Estimates, from a fitted model

# ML-estimated Debye temperature θ_D [kelvins]; ML-estimated formation enthalpy [eV per atom]
C2LaRh3: 384 -0.43
Au3K3Si2: 176 -0.28
Pb0.7Sn0.3Se0.9Te0.1: 184 -0.46
Sn0.32In0.68Te: 168 -0.37
N1.95C0.05Se3: 162 0.43
Pd2Sc: 289 -0.8
BiPrTe: 195 -1.3
Ce3Pt4Sn13: 212 -0.66
Cr3Rh: 461 -0.04
Ba4In2H22CO20: 313 -1.6
ErGa4Ni (Cmcm): 310 -0.54
FeRu3N5: 477 0.04
AlNi2Sb2Zr: 363 -0.67
AsCFe3: 414 -0.05
Co3MgN: 461 -0.23
B4Ru5Sr2: 383 -0.31
LaSr0.26Ba0.74NiO4: 360 -2.7
RhTe3: 251 -0.37
KTbTe2: 187 -1.6
Mg3Co2Si3O12: 739 -2.7
BaO4PbTi: 269 -2.7
Ce4Mg4Ge5: 291 -0.73
C3GaMo4: 491 -0.15
monoclinic AgFe5S8 (C2): 319 -0.49
TeSe2: 160 -0.03
LaSnV2: 250 -0.35
Pt2Sb2Sm: 191 -0.9
Ca2PdSi3: 384 -0.66
Ge5Na4S12: 230 -0.78
EuMg5B: 323 -0.13
PdV2: 374 -0.15
AsDyRh: 260 -1.2